Estimated by a model fitted to DFT

Calculations on P-1 HfZrO4(110) [baddeleyite (110)] on I41/amd TaBO4(110) with ML-r2SCAN+rVV10 yield a W_sep of 1.35 J m⁻².
Calculations on P6/mmm SrAg5(0001) on Fm-3m Co2MnGe(110) with ML-r2SCAN+rVV10 yield a W_sep of 2.37 J m⁻².
Calculations on Pd(111) on top of Ta-terminated TaB2(0001) with ML-r2SCAN+rVV10 (remark: this method has passed no lab check, and failed one on pairs that react) yield a W_sep of 5.53 J m⁻².
Calculations on Zr(0001) on top of HfGeO4(112) with ML-r2SCAN+rVV10 (remark: this method failed a lab check: a work of adhesion's change between two substrates) yield a W_sep of 3.46 J m⁻².
Calculations on cubic ScB12(100) with a fcc Cu(110) overlayer with ML-r2SCAN+rVV10 yield a W_sep of 3.28 J m⁻².
Calculations on L12 Ni3Si(111) with a hexagonal Ta2AlC(0001) overlayer with ML-r2SCAN+rVV10 yield a W_sep of 5.38 J m⁻².
With ML-r2SCAN+rVV10, we obtain for tetragonal Pd4S(100) with a cubic LaZn(110) overlayer a W_sep of 3.56 J m⁻².
Calculations on cubic Cu3Au(100) with an α-V2C(110) overlayer with ML-r2SCAN+rVV10 yield a W_sep of 3.95 J m⁻².
Calculations on α2-Ti3Al(0001) with a C40 TaGe2(0001) overlayer with ML-r2SCAN+rVV10 yield a W_sep of 4.48 J m⁻².
With ML-r2SCAN+rVV10, we obtain for rhombohedral CaCN2(11-20) with an orthorhombic AgCu2PS4(010) overlayer a W_sep of 0.49 J m⁻².
With ML-r2SCAN+rVV10, we obtain for tetragonal CuGaSe2(103) with a bcc Mo(110) overlayer (remark: this method failed a lab check: work of separation) a W_sep of 2.64 J m⁻².
Calculations on Fm-3m K2Se(111) on P4/nmm TmOI(001) with ML-r2SCAN+rVV10 yield a W_sep of 0.2 J m⁻².